Estimated by a model fitted to DFT

At the ML-predicted r2SCAN+rVV10 level, cubic tantalum nitride (100) on PbFCl-type lanthanum fluorosulfide (001) (remark: this method failed a lab check: work of separation) shows a work of separation of 1.2 J/m².